Sm₂O₂S (space group P3̄m1) / ML-HSE06 / electronic permittivity: 4.60